These calculated values have been blurred a little, so none is exact

cubic ZnTe (F-43m, No. 216), Cr interstitial migration, zinc-blende, singly positive, unpaired electrons: 5
functional: approximate r²SCAN
migration barrier (in all three dimensions): 0.22 eV

monoclinic ordered Hf0.5Zr0.5O2 (Pc, No. 7), defect pair of W incorporated on the Hf sublattice and a native O interstitial (W_Hf–O_i), atomically ordered alloy
functional: approximate HSE06
binding energy (positive if they attract) (Fermi level at mid-gap): 0.64 eV

monoclinic HfO2 (P21/c), Nb on Hf's site next to interstitial H
functional: approximate HSE06
binding energy (positive if they attract) (Nb_Hf(0) + H_i(-1) → Nb_Hf–H_i(-1)): -0.19 eV

ZrSiO4 (I41/amd), P on Si's site
functional: approximate HSE06
transition level above valence band (+1/-1): 5.89 eV

β-Ga2O3 (C2/m), C on O's site next to Si on Ga's site
functional: approximate HSE06
binding energy (positive if they attract) (C_O(0) + Si_Ga(+1) → C_O–Si_Ga(+1)): -0.1 eV

alpha-Al2O3 (R-3c, No. 167), defect pair of Ge incorporated on the Al sublattice and Zr incorporated on the Al sublattice (Ge_Al–Zr_Al)
functional: approximate HSE06
binding energy (positive if they attract) (Ge_Al(-1) + Zr_Al(0) → Ge_Al–Zr_Al(-1)): 0.94 eV

monoclinic ZrO2 (P21/c, No. 14), defect pair of F incorporated on the O sublattice and F incorporated on the O sublattice (F_O–F_O)
functional: approximate HSE06
binding energy (positive if they attract) (F_O(0) + F_O(0) → F_O–F_O(0)): 0.45 eV

zinc-blende GaAs (F-43m), Ga on As's site next to Si on As's site
functional: approximate HSE06
binding energy (positive if they attract) (Ga_As(+1) + Si_As(-1) + h⁺ → Ga_As–Si_As(+1)): 0.44 eV

w-AlN, defect pair of Zn incorporated on the Al sublattice and a missing Al atom (Zn_Al–v_Al)
functional: approximate HSE06
remark: Zn_Al–v_Al can rearrange into a lower defect
transition level above valence band (-2/-3): 3.13 eV

cubic CdTe (F-43m, No. 216), Si interstitial migration, zinc-blende, doubly positive
functional: approximate r²SCAN
migration barrier (in all three dimensions): 0.54 eV

hexagonal SiC (P63mc, No. 186), Zn interstitial migration, 4H, net charge 0
functional: approximate HSE06
migration barrier (within the (0 0 1) plane): 0.36 eV

zinc blende Si0.5Ge0.5, defect pair of As incorporated on the Si sublattice and F in an interstitial position (As_Si–F_i), atomically ordered alloy
functional: approximate HSE06
remark: F_i can rearrange into a lower defect
binding energy (positive if they attract) (Fermi level at mid-gap): 0.4 eV

alpha-quartz SiO2 (P3221, No. 154), defect pair of Sn incorporated on the Si sublattice and F in an interstitial position (Sn_Si–F_i)
functional: approximate HSE06
remark: Sn_Si–F_i can rearrange into a lower defect; F_i can rearrange into a lower defect
binding energy (positive if they attract) (between neutral defects): 0.32 eV

hexagonal La2O3 (P-3m1, No. 164), defect pair of F incorporated on the O sublattice and a missing O atom (F_O–v_O)
functional: approximate HSE06
binding energy (positive if they attract) (F_O(+1) + v_O(0) → F_O–v_O(+1)): -0.22 eV

MoS2 (P63/mmc), Na migration by the interstitial mechanism, bulk 2H, charge +1
functional: approximate HSE06
remark: r2SCAN's barrier changed by -0.16 eV from the smaller supercell to the larger, so it may not be converged in the cell's size
migration barrier (within the (0 0 1) plane): 0.91 eV

BN (F-43m), C on N's site next to C on N's site
functional: approximate HSE06
transition level above valence band (0/-1): 1.51 eV

wurtzite GaN, defect pair of C incorporated on the N sublattice and Si incorporated on the Ga sublattice (C_N–Si_Ga)
functional: approximate HSE06
transition level above valence band (+1/0): 0.15 eV

tetragonal SrTiO3 (I4/mcm, No. 140), defect pair of Sc incorporated on the Ti sublattice and a missing Sr atom (Sc_Ti–v_Sr)
functional: approximate HSE06
remark: sensitive to the host's soft mode; the perfect host can distort, which the reference lacks; the host may rearrange around Sc_Ti–v_Sr(0)
transition level above valence band (0/-3): 1 eV

Si-I, defect pair of Al on a lattice site and S on a lattice site (Al_Si–S_Si)
functional: approximate HSE06
remark: at or just beyond a band edge in HSE06
transition level above valence band (0/-1): 1.13 eV

alpha-quartz GeO2, defect pair of a missing Ge atom and H in an interstitial position (v_Ge–H_i)
functional: approximate HSE06
remark: v_Ge–H_i can rearrange into a lower defect; v_Ge can rearrange into a lower defect
binding energy (positive if they attract) (v_Ge(-1) + H_i(+1) → v_Ge–H_i(0)): 2.79 eV

MgO (Fm-3m), vacancy of Mg next to a vacancy of Mg
functional: approximate HSE06
binding energy (positive if they attract) (v_Mg(-2) + v_Mg(-1) → v_Mg–v_Mg(-3)): -0.45 eV

cubic Sc2O3 (Ia-3, No. 206), defect pair of Si incorporated on the Sc sublattice and Si incorporated on the Sc sublattice (Si_Sc–Si_Sc)
functional: approximate HSE06
transition level above valence band (+3/+2): 0.24 eV

zinc-blende ZnS (F-43m), Ag on Zn's site next to Na on Zn's site
functional: approximate HSE06
binding energy (positive if they attract) (Ag_Zn(-1) + Na_Zn(-1) → Ag_Zn–Na_Zn(-2)): -0.59 eV

zinc blende GaP, defect pair of O incorporated on the P sublattice and Te incorporated on the P sublattice (O_P–Te_P)
functional: approximate HSE06
remark: the host may rearrange around O_P–Te_P(0)
binding energy (positive if they attract) (Fermi level at mid-gap): 0.42 eV

diamond (C), defect pair of N on a lattice site and a native C interstitial (N_C–C_i)
functional: approximate HSE06
binding energy (positive if they attract) (Fermi level at the conduction band's bottom): 4.83 eV

LaAlO3 (R-3c), Mo migration by the interstitial mechanism, rhombohedral, charge +2, unpaired electrons: 4
functional: approximate r²SCAN
remark: If the spin changes on the way, to 2 unpaired electrons, the barrier in r2SCAN could be as low as 0.89 eV; If the spin changes on the way, to 2 unpaired electrons, the barrier in HSE06 could be as low as 0.89 eV; If the spin changes on the way, to 0 unpaired electrons, the barrier in r2SCAN in the smaller cell could be as low as 1.03 eV; In r2SCAN, in the smaller cell, this record's own spin lies at only 1.24 eV at the highest saddle of the path with 0 unpaired electrons
migration barrier (in all three dimensions): 2.71 eV

orthorhombic Si2N2O (Cmc21, No. 36), Au interstitial migration, orthorhombic, singly positive
functional: approximate r²SCAN
migration barrier (along [0 0 1]): 0.33 eV

wurtzite ZnO, defect pair of Cu incorporated on the Zn sublattice and N incorporated on the O sublattice (Cu_Zn–N_O)
functional: approximate HSE06
transition level below conduction band (+3/+2): 1.66 eV

InP (F-43m), vanadium migration by the interstitial mechanism, zinc-blende, charge +3, unpaired electrons: 2
functional: approximate HSE06
remark: The program warned of excitonic_instability at the lowest form or on the highest hop, so an electronic state may not be the lowest
migration barrier (in all three dimensions): 1.44 eV

rutile SnO2, defect pair of Al incorporated on the Sn sublattice and Ta incorporated on the Sn sublattice (Al_Sn–Ta_Sn)
functional: approximate HSE06
binding energy (positive if they attract) (Al_Sn(-1) + Ta_Sn(+1) → Al_Sn–Ta_Sn(0)): 0.42 eV

HfSiO4 (I41/amd), F on O's site next to Si on Hf's site
functional: approximate HSE06
binding energy (positive if they attract) (F_O(+1) + Si_Hf(0) → F_O–Si_Hf(+1)): 1.29 eV

InGaZnO4 (P2/m), F on O's site next to Li on Zn's site, an ordered alloy
functional: approximate HSE06
binding energy (positive if they attract) (F_O(+1) + Li_Zn(-1) → F_O–Li_Zn(0)): 0.42 eV